Properties predicted by machine learning for known or invented materials (not first-principles results).

| Crystal | Space group | Theory | Hole mass [m_e] |
|---|---|---|---|
| H6C5SNO3 | P21/c | ML-r2SCAN+rVV10 | 6.2 |